Every entry in this file is a machine-learned estimate of what the listed functional would return, not a calculated or measured result. Some random noise has been added.

ML-predicted HSE06 predicts the total binding energy for a single AsPV defect in germanium (remark: all defects neutral) to be 3.0 eV.
For Tl(0001) on rutile-type MgF2(101) with 10.8 Mn atoms per square nanometre trapped beneath the film (remark: this method failed a lab check: a work of adhesion's change between two substrates), the interfacial work of separation (both surfaces relaxed, impurity retained by the one that binds it more strongly) expected from ML-predicted r2SCAN+rVV10 is about 0.24 J/m².
The table lists the ML-predicted r2SCAN dopant segregation energy for the S_i defect where amorphous Al2O3 meets Si(001) (remark: an idealized interface; a learned potential made the glass) as -1.2 eV.
We report the ML-predicted HSE06 binding energy (cost of moving the two defects far apart, all species neutral) for a pair of adjacent defects in HfZrO4 (Pc) comprising the Cd-on-Zr substitution and Cr on the Zr sublattice as about 1.6 eV.
Method: ML-predicted r2SCAN; property: interfacial segregation energy (energy at the preferred interface site, taking the semiconductor interior as zero); structure: substitutional B on the Ge site at the junction of amorphous Tm0.9Zn0.1O1.45 and Ge(001) (remark: an idealized interface; a learned potential made the glass); value: -3.52 eV.
